ML-r2SCAN gives AlZn6Ir2Si3 in Cmmm a bulk modulus of 136 GPa. ML-r2SCAN gives Pt3V2Nb14Ti21Hf7 in C2/m a bulk modulus of 135 GPa. ML-r2SCAN predicts that crystalline Ta3V on amorphous Al2O3 (remark: a learned potential made the glass) has a unrelaxed work of separation of 3.4 J/m². ML-LDA gives the (10-10) facet of Rh2Ir3AgSc4Sr2 in P31m a work function of 3.2 eV. ML-r²SCAN+rVV10 with HSE06 band edges gives monolayer BiOI on Sn(101) (remark: this method failed a lab check) an electron barrier of -0.4 eV. ML-r2SCAN gives the (111) facet of PdFeSb6 in Pn-3 a work function of 4.6 eV. ML-r2SCAN predicts that a neutral B vacancy in SrB2S3O13 in Pnma (B-rich) has a formation energy of 9.9 eV. ML-r2SCAN predicts that Co and Ag on each other's sites in La2Cr3Co18Ag8C2 in C2 (charge: 0) has an energy to exchange two nearby atoms of 0.2 eV.